Estimates from a network trained on simulations for materials that may not exist (not calculations)

Calculations on Y on the In site (Y_{In}) in monoclinic Y3In5S12 (space group C2/m) (at the allowed chemical potentials that minimize its formation energy) with ML-r²SCAN with HSE06 band edges (remark: further charges may be stable) yield a defect formation energy at mid-gap of 0.1 eV.

With ML-DFT-r2SCAN, we obtain for the triclinic Cs3Cd2NbS6(101) surface (space group P-1) an ionization potential of 4.5 eV.

With ML-DFT-r2SCAN, we obtain for amorphous cobalt-aluminum-niobium (67 at.% Co, 20 at.% Al and 13 at.% Nb) (remark: a learned potential made the glass) an energy of formation ΔE_f of 0.0 eV atom⁻¹.

With ML-DFT-r2SCAN, we obtain for the trigonal PtThS2(0001) surface (space group P3m1) a specific surface energy of 0.3 J/m^2.

With ML-r²SCAN+rVV10, we obtain for amorphous Bi21Si25Te54 (remark: a learned potential made the glass) an energy of formation ΔE_f of 0.0 eV atom⁻¹.

With ML-r²SCAN with HSE06 band edges, we obtain for c-BN(001) covered by MgGa2 (remark: this method failed a lab check) a φ_Bn of 3.0 eV.

Calculations on monoclinic K3RbAg2Sb2 (space group Pm) with ML-DFT-HSE06 yield an estimated band gap of 1.7 eV.

With ML-DFT-r2SCAN, we obtain for the triclinic AgYCr2O8·2H2O(001) surface (space group P-1) (from the bulk band edges) an ionization potential of 6.7 eV.

With ML-DFT-r2SCAN, we obtain for amorphous indium-antimony-selenium (14 at.% In, 42 at.% Sb and 44 at.% Se) (remark: a learned potential made the glass) an ε(0) of 35.

Calculations on Fd-3m ZnGa2O4(111) on F-43m BeSe(110) with ML-r²SCAN+rVV10 with HSE06 band edges yield a VBM of the film relative to the substrate of -1.9 eV.

With ML-r²SCAN+rVV10, we obtain for delafossite PtCoO2(01-12) grown on tetragonal Sr2ZnN2(001) (remark: this method failed a lab check) a work of separation of 1.3 J/m^2.

Calculations on trigonal CaZn2As2(10-11) grown on cubic LiBr(110) with ML-r²SCAN+rVV10 (remark: this method failed a lab check) yield a work of separation of 0.4 J/m^2.

With ML-DFT-HSE06, we obtain for a neutral missing O atom (v_{O}) in monoclinic Li3Ni2NbO6 (space group C2/m) (O-rich) an E_f of 5.4 eV.

Calculations on a dilute Fe solute in Ta (space group Im-3m) with ML-DFT-r2SCAN yield an impurity solution energy relative to its pure element of 0.4 eV.

Calculations on monoclinic Ca2Fe2CP2 (space group C2/m) with ML-DFT-r2SCAN yield a resistivity ρ at 300 K of 72 μΩ-cm.

With ML-r²SCAN+rVV10, we obtain for the interface between Sn(100) and Sr-terminated SrVO3(001) (remark: this method failed a lab check) a work of separation of 0.7 J/m^2.

Calculations on orthorhombic TiAgAl (space group Cmcm) with ML-DFT-r2SCAN yield a bulk modulus B of 116 GPa.

Calculations on a Ti-on-Cu substitution (Ti_{Cu}) in tetragonal BaCuSeF (space group P4/nmm) with ML-DFT-HSE06 (remark: further charges may be stable) yield a trap level E_t − E_v (0/−) of 2.1 eV.

With ML-DFT-r2SCAN, we obtain for amorphous nickel-zirconium-phosphorus (53 at.% Ni, 31 at.% Zr and 16 at.% P) (remark: a learned potential made the glass; the modulus is about 15% above a fully relaxed glass's) a modulus of elasticity in tension of 126 GPa.

With ML-r²SCAN with HSE06 band edges, we obtain for Ni3Ge on ZnTe(001) (remark: this method failed a lab check) a φ_Bn of 1.3 eV.

With ML-r²SCAN+rVV10, we obtain for the (112) surface of La3YGa4Bi4Sb4 (space group Pm) a specific surface energy of 0.8 J/m^2.

Calculations on orthorhombic LaNiIn4 (space group Cmcm) with ML-PBEsol with spin–orbit coupling yield a resistivity ρ at 300 K of 24 μΩ-cm.

With ML-DFT-r2SCAN, we obtain for rhombohedral Ba4Te3S (space group R3m) an average LTC at room temperature excluding isotope scattering, from r2SCAN Boltzmann transport calculations of 1.8 W/(m·K).

With ML-DFT-r2SCAN, we obtain for CaNb on top of SiO2 (remark: a learned potential made the glass) a work of adhesion W_ad for rigid separation of 2.7 J/m^2.

Calculations on amorphous B59Hf31La10 oxide with ML-r²SCAN with HSE06's shift (remark: a learned potential made the glass; this method failed a lab check) yield an estimated E_Tauc of 6.2 eV.

Calculations on monoclinic SiGe3PdPt3 (space group Cm) with ML-DFT-r2SCAN yield a resistivity ρ at 300 K of 25 μΩ-cm.

Calculations on a missing Sb atom (v_{Sb}) in cubic HfTcFeSb (space group F-43m) with ML-DD-RSH-CAM (remark: further charges may be stable) yield a trap level E_t − E_v (+/0) of 0.3 eV.

Calculations on GaBGeO4 (space group Pna21) with ML-DFT-r2SCAN yield a modulus of elasticity in shear of 41 GPa.

Calculations on β-(AlxGa1−x)2O3 (x = 0.75)/β-AlGaO3, coherently strained to (−201)-oriented β-Al0.5Ga1.5O3 with an ML model of a dielectric-dependent hybrid with spin–orbit coupling (remark: this method failed a lab check) yield a VBM of the first layer relative to the second layer of -0.2 eV.

With ML-DFT-r2SCAN, we obtain for the tetragonal AgZn2GaS4(001) surface (space group I-42m) a specific surface energy of 0.6 J/m^2.

With ML-DFT-r2SCAN, we obtain for Bi/In site exchange in rhombohedral BiIn2Te4 (space group R-3m) (charge: 0) a swap energy ΔE_swap for two nearby atoms of -0.1 eV.

With ML-DFT-r2SCAN, we obtain for La2Rh4GeSb3 (space group P-4m2) a heat of formation of -0.9 eV atom⁻¹.